Estimates, from a fitted model

Zn0.86Mg0.14Ga2O4 | ML-estimated band gap | 4.49 eV